tetragonal Pt3Ge (112) contact to rhombohedral MnTiO3 (0001)
functional: ML-r2SCAN+rVV10 with HSE06 band edges
remark: this method failed a lab check
electron barrier: 1.7 eV

P6/mmm LaZn5(0001) on R-3m B6O(0001)
functional: ML-r2SCAN+rVV10 with HSE06 band edges
remark: this method failed a lab check
electron barrier: 0.2 eV

orthorhombic TiGe2 (010) contact to monoclinic Y2MoO6 (010)
functional: ML-r2SCAN+rVV10 with HSE06 band edges
remark: this method failed a lab check
electron barrier: 0.3 eV

orthorhombic NiGe (101) contact to tetragonal Rb2HgO2 (001)
functional: ML-r2SCAN+rVV10 with HSE06 band edges
remark: this method failed a lab check
electron barrier: 2.4 eV

P6/mmm SrAg5(0001) on P-4m2 InGaSb2(100) [zincblende (110)]
functional: ML-r2SCAN+rVV10 with HSE06 band edges
remark: this method failed a lab check
electron barrier: 0.1 eV

Fm-3m LaSe(100) on Fm-3m Cs2ZrCl6(100)
functional: ML-r2SCAN+rVV10 with HSE06 band edges
remark: this method failed a lab check
electron barrier: 0.5 eV

cubic YSb (100) contact to tetragonal Ba4As2O (001)
functional: ML-r2SCAN+rVV10 with HSE06 band edges
remark: this method failed a lab check
electron barrier: 0.5 eV

cubic AuZn (100) contact to cubic AlP (110)
functional: ML-r2SCAN+rVV10 with HSE06 band edges
remark: this method failed a lab check
electron barrier: 0.9 eV

WC-type MoP (10-10) contact to trigonal SrMg2Bi2 (10-11), coincidence cell 3
functional: ML-r2SCAN+rVV10 with HSE06 band edges
remark: this method failed a lab check
electron barrier: 0.9 eV

α-Ti3SiC2 (10-12) contact to PuBr3-type DyCl3 (010)
functional: ML-r2SCAN+rVV10 with HSE06 band edges
remark: this method failed a lab check; 4f levels left out
electron barrier: 0.2 eV

Fm-3m Ag(111) on Pnnm RuP2(010)
functional: ML-r2SCAN+rVV10 with HSE06 band edges
remark: this method failed a lab check
electron barrier: 0.0 eV

tetragonal WSi2 (101) contact to triclinic In4Sn3O12 (01-1)
functional: ML-r2SCAN+rVV10 with HSE06 band edges
remark: this method failed a lab check
electron barrier: -0.5 eV

cubic MgAu (100) contact to tetragonal SnO (001)
functional: ML-r2SCAN+rVV10 with HSE06 band edges
remark: this method failed a lab check
electron barrier: -0.2 eV

hexagonal ZrB2 (11-20) contact to orthorhombic Rb2S3 (110)
functional: ML-r2SCAN+rVV10 with HSE06 band edges
remark: this method failed a lab check
electron barrier: 1.7 eV

orthorhombic Pt2Ge3 (100) contact to trigonal BiPO4 (0001)
functional: ML-r2SCAN+rVV10 with HSE06 band edges
remark: this method failed a lab check
electron barrier: 2.2 eV

cubic ZrRh3 (110) contact to orthorhombic GeS (100)
functional: ML-r2SCAN+rVV10 with HSE06 band edges
remark: this method failed a lab check
electron barrier: 0.7 eV

Pa-3 CuS2(100) on P42/nmc HfO2(001)
functional: ML-r2SCAN+rVV10 with HSE06 band edges
remark: this method failed a lab check
electron barrier: 3.1 eV

hexagonal LaCu2 (10-10) contact to orthorhombic BaI2 (100)
functional: ML-r2SCAN+rVV10 with HSE06 band edges
remark: this method failed a lab check
electron barrier: 1.1 eV

cubic ZrRh3 (110) contact to antifluorite K2Te (110)
functional: ML-r2SCAN+rVV10 with HSE06 band edges
remark: this method failed a lab check
electron barrier: 0.7 eV

Fd-3m LuIr2(111) on I41/amd ScVO4(101)
functional: ML-r2SCAN+rVV10 with HSE06 band edges
remark: this method failed a lab check
electron barrier: 0.3 eV

TiSi2 (010) (Cmcm) contact to orthorhombic HfGeTe4 (010)
functional: ML-r2SCAN+rVV10 with HSE06 band edges
remark: this method failed a lab check
electron barrier: 0.3 eV

P4/mmm TiAl(101) on I4/mcm TlInSe2(110)
functional: ML-r2SCAN+rVV10 with HSE06 band edges
remark: this method failed a lab check
electron barrier: -0.1 eV

β-WP2 (010) contact to trigonal Se (10-10)
functional: ML-r2SCAN+rVV10 with HSE06 band edges
remark: this method failed a lab check
electron barrier: 1.0 eV

hexagonal NbAu2 (11-20) contact to tetragonal AgYTe2 (001)
functional: ML-r2SCAN+rVV10 with HSE06 band edges
remark: this method failed a lab check
electron barrier: 0.6 eV